These calculated values have been blurred a little, so none is exact.

As for W alloyed with Sb (T = 400 K), the free energy of grain boundary segregation with approximate r2SCAN comes out at about -1.9 eV.
In the approximate r2SCAN description of diffusion of interstitial Zn in Al2 O3 (C2/m, θ-phase, 2+ charge state), the upper limit on E_mig for 3D diffusion is about 1.6 eV.
Here the p-type Schottky barrier height for P63/mmc Ti2GaC(0001) on F-43m AlP(110) (remark: this method failed a lab check: a barrier's change between two metals on one substrate) is given by approximate r²SCAN+rVV10 with HSE06 band edges as about 1.74 eV.
For the Na_Sr-Na_Sr complex in antiferrodistortive SrTiO₃ (remark: sensitive to the host's soft mode; the perfect host can distort, which the reference lacks; the host may rearrange around Na_Sr–Na_Sr(0)), approximate HSE06 gives the binding energy (neutral pair from neutral constituents, energy released on pairing) as about 0.87 eV.
This section concerns HgCdSe (68.75% Hg)/HgCdSe (25% Hg), pseudomorphic on CdS₀.₂₅Se₀.₇₅(001), whose conduction band offset Ec(Hg₀.₂₅Cd₀.₇₅Se) − Ec(Hg₀.₆₈₇₅Cd₀.₃₁₂₅Se) in approximate HSE06 + spin-orbit coupling is about 0.13 eV.
When Fe migration by the interstitial mechanism in GeO2 (P3121, α-quartz, charge +3, unpaired electrons: 5) is treated with approximate r2SCAN, the upper limit on E_mig for 3D diffusion is about 1.36 eV.
Modelling a bilayer with GaSe on top of antimonene with approximate r²SCAN+rVV10 with HSE06 band edges, one finds that the conduction band offset Ec(GaSe) − Ec(antimonene) is about 0.16 eV.
The valence band offset Ev(Mo₀.₇₅W₀.₂₅Te₂) − Ev(GeH) obtained with approximate r²SCAN+rVV10 with HSE06 band edges for GeH on Mo0.75W0.25Te2 (remark: this method failed a lab check: barrier for holes) is -0.09 eV.
Property: (2−/3−) defect level above the top of the valence band; system: Mg on Hf's site next to W on Hf's site in HfZrO4 (Pc, an ordered alloy); approximate r2SCAN value: about 4.13 eV.
Approximate HSE06 puts the binding energy (neutral pair from neutral constituents, energy released on pairing) for the Ga_Si-P_Si complex in zinc-blende SiGe (ordered mixed crystal) (remark: Ga_Si–P_Si(0) can rearrange into a lower defect; P_Si(+1) can rearrange into a lower defect) at 1.24 eV.
With exchange and correlation described by approximate r2SCAN, the unrelaxed work of separation for the a-ZrO₂–largely disordered AlBe interface, with 2 O/nm² at the interface (remark: a learned potential made the glass) is about 3.10 J/m^2.
As for Zn0.75Mg0.25S/Cd0.6875Mg0.3125S on ZnSe(001), the valence band offset Ev(Zn₀.₇₅Mg₀.₂₅S) − Ev(Cd₀.₆₈₇₅Mg₀.₃₁₂₅S) with approximate HSE06 + spin-orbit coupling comes out at 0.22 eV.
Result for F on O's site next to La on Hf's site in HfZrO4 (Pc, an ordered alloy), approximate HSE06 level, (0/−) defect level above the top of the valence band: about 4.97 eV.
